A fitted model's guesses for real and hypothetical materials (not first-principles results):

BaTa6O16 [Amm2], C on O's site by ML-r2SCAN, against HSE06's band edges → deepest defect level measured from the nearest band edge 1.20 eV